amorphous SiBaO3 on Ge
functional: ML-r2SCAN with hybrid band edges
remark: a learned potential made the glass; this method failed a lab check
electron barrier from Ge into SiBaO₃: 3.11 eV

single-layer MoS₂–amorphous Ta₀.₈Tb₀.₂O₂.₃ interface
functional: ML-r2SCAN with hybrid band edges
remark: a learned potential made the glass; this method failed a lab check; 4f levels left out
electron barrier from MoS₂ into Ta₀.₈Tb₀.₂O₂.₃: 1.47 eV

InSb–amorphous Ti₀.₈Ta₀.₂O₂.₁ interface
functional: ML-r2SCAN with hybrid band edges
remark: a learned potential made the glass; this method failed a lab check
electron barrier from InSb into Ti₀.₈Ta₀.₂O₂.₁: 1.84 eV

GaN–amorphous Sc₀.₇P₀.₃O₁.₈ interface
functional: ML-r2SCAN with hybrid band edges
remark: a learned potential made the glass; this method failed a lab check
electron barrier from GaN into Sc₀.₇P₀.₃O₁.₈: 2.86 eV

amorphous Hf0.6Er0.4O1.8 on monolayer WSe2
functional: ML-r2SCAN with hybrid band edges
remark: a learned potential made the glass; this method failed a lab check; 4f levels left out
electron barrier from WSe₂ into Hf₀.₆Er₀.₄O₁.₈: 2.10 eV

InAs–amorphous Ga₀.₆Y₀.₄O₁.₅ interface
functional: ML-r2SCAN with hybrid band edges
remark: a learned potential made the glass; this method failed a lab check
electron barrier from InAs into Ga₀.₆Y₀.₄O₁.₅: 2.18 eV

single-layer MoTe₂–amorphous Al₀.₉In₀.₁O₁.₅ interface
functional: ML-r2SCAN with hybrid band edges
remark: a learned potential made the glass; this method failed a lab check
electron barrier from MoTe₂ into Al₀.₉In₀.₁O₁.₅: 0.85 eV

GaN–amorphous Pr₀.₈Sr₀.₂O₀.₈₅N₀.₃₇ interface
functional: ML-r2SCAN with hybrid band edges
remark: a learned potential made the glass; this method failed a lab check; 4f levels left out
electron barrier from GaN into Pr₀.₈Sr₀.₂O₀.₈₅N₀.₃₇: 0.34 eV

GaAs–amorphous Hf₀.₉Al₀.₁O₁.₉₅ interface
functional: ML-r2SCAN with hybrid band edges
remark: a learned potential made the glass; this method failed a lab check
electron barrier from GaAs into Hf₀.₉Al₀.₁O₁.₉₅: 2.13 eV

amorphous Si0.8Al0.2O0.76N0.76 on InP
functional: ML-r2SCAN with hybrid band edges
remark: a learned potential made the glass; this method failed a lab check
electron barrier from InP into Si₀.₈Al₀.₂O₀.₇₆N₀.₇₆: 3.40 eV

4H-SiC–amorphous Si₀.₈Ta₀.₂O₁.₅₃N₀.₃₈ interface
functional: ML-r2SCAN with hybrid band edges
remark: a learned potential made the glass; this method failed a lab check
electron barrier from 4H-SiC into Si₀.₈Ta₀.₂O₁.₅₃N₀.₃₈: 1.56 eV

amorphous Hf0.7Nb0.3O1.84N0.2 on InGaAs2
functional: ML-r2SCAN with hybrid band edges
remark: a learned potential made the glass; this method failed a lab check
electron barrier from InGaAs₂ into Hf₀.₇Nb₀.₃O₁.₈₄N₀.₂: 1.87 eV